These calculated values have been blurred a little, so none is exact.

The approximate HSE06 hybrid DFT value of the metastable (+1/0) charge transition level below the CBM for tin replacing indium neighboring the indium vacancy in ZnGaInO4 (P2/m, No. 10, ordered arrangement of the alloy atoms) (remark: the host may rearrange around Sn_In–v_In(+1)) is 2.1 eV.
Next is Pt migration by the vacancy mechanism in W (Im-3m, bcc, on W's site, paired with a vacancy of W), where approximate r2SCAN meta-GGA puts the binding energy of the solute-vacancy pair (positive when bound) at about 0.82 eV.
The approximate PBE0 value of the (+1/-1) charge transition level above the VBM for zirconium replacing indium neighboring the oxygen self-interstitial in c-In2O3 is about 2.59 eV.
In this work, the grain boundary segregation free energy for Co in Pt at 850 K at the approximate r2SCAN meta-GGA level is 0.03 eV.
Question: For a Σ13(320) grain boundary in Cu with S in hole 1 and O for its roomy atom, in a 2-fold cell, what is the mean segregation energy ΔE_seg per point defect in approximate r2SCAN meta-GGA? Answer: about -0.7 eV.
Approximate r2SCAN meta-GGA puts the (-1/-2) charge transition level above the VBM for nitrogen replacing oxygen neighboring the magnesium vacancy in rock-salt MgO (remark: N_O–v_Mg can rearrange into a lower defect) at 1.7 eV.
If approximate r2SCAN meta-GGA is used for interstitial silicon (Si_i) diffusion in β-Ga2O3 (net charge +4) (remark: In r2SCAN a form with the displaced host atom further from the guest, or the host further rearranged, lies up to 0.2 eV below the lowest compact form), the resulting upper-bound migration barrier for 3D percolation is about 2.7 eV.
What does approximate HSE06 hybrid DFT give for the metastable (+3/+2) charge transition level below the CBM of P on N's site next to interstitial Ga in wurtzite GaN (P63mc)? about 0.60 eV.
System: lithium replacing zinc neighboring the gallium vacancy in ZnGaInO4 (P2/m, No. 10, ordered arrangement of the alloy atoms) (remark: the host may rearrange around Li_Zn–v_Ga(+1); Li_Zn–v_Ga can rearrange into a lower defect; the host may rearrange around v_Ga(0); v_Ga can rearrange into a lower defect); functional: approximate HSE06 hybrid DFT; pair binding energy (isolated defects minus complex) for Li_Zn^{•} + V_Ga^{×} → (Li_Zn-V_Ga)^{•}: about 2.3 eV.
The approximate HSE06 hybrid DFT data give the ΔE_m for migration in the (0 0 1) plane for interstitial titanium (Ti_i) diffusion in wurtzite GaN (doubly positive, unpaired electrons: 2) (remark: If the spin changes on the way, to 0 unpaired electrons, the barrier in r2SCAN could be as low as 1.26 eV; If the spin changes on the way, to 0 unpaired electrons, the barrier in HSE06 could be as low as 1.52 eV) as about 2.27 eV.
Approximate r2SCAN+rVV10 | a film of nickel monoaluminide (110) on trigonal lanthanum oxide (01-11) (remark: this method failed a lab check: work of separation) | separation work | 0.67 J m-2
The short answer is that the approximate r2SCAN meta-GGA lowest energy found relative to the nearest-neighbour configuration for defects 3.74 Å apart in charge state +2 for fluorine replacing nitrogen neighboring indium replacing gallium in wurtzite GaN (P63mc, No. 186) is about 0.0 eV.
Note on interstitial vanadium diffusion in bixbyite In2O3 (net charge +5): migration barrier for 3D percolation with approximate r2SCAN meta-GGA is about 1.5 eV.
What does approximate r2SCAN meta-GGA give for the ΔE (substituting for N in bulk GaN, relative to the main interface site) of In0.25Ga0.75N on (0001) GaN with Se substitution for N at the interface (2.85×10¹⁴ atoms/cm²)? 0.48 eV.
For platinum disulfide (0001)/zinc thioaluminate (111), the CBO (PtS2 − ZnAl2S4) at the approximate r2SCAN+rVV10 with HSE06 band edges level of theory is -1.77 eV.
Applied to the AlSb0.6875As0.3125/Ga0.375In0.625As interface on InP(110), approximate HSE06+SOC gives the VBO (AlAs0.3125Sb0.6875 − In0.625Ga0.375As) as 0.07 eV.
Property: relative energy (Si site in the 2nd atomic layer of Si0.75Ge0.25 vs. main interface site); system: substitutional Ga on Ge or Si sites at the Si0.75Ge0.25/Si(001) interface (1.69×10¹⁴ atoms/cm²) (remark: the alloy is an ordered stand-in); approximate HSE06 hybrid DFT value: about 0.03 eV.
Estimated pair binding energy (isolated defects minus complex) for neutral defects for an interstitial hydrogen atom neighboring an interstitial hydrogen atom in ZrSiO4 (I41/amd, No. 141) (approximate HSE06 hybrid DFT): 3.47 eV.
